Machine-learning estimates, not calculations

wurtzite ZnO, substitutional Be on the Zn site next to substitutional As on the Zn site
functional: surrogate HSE06
remark: shallow levels aren't counted
energy of the +2/+1 transition below the conduction band bottom: 1.08 eV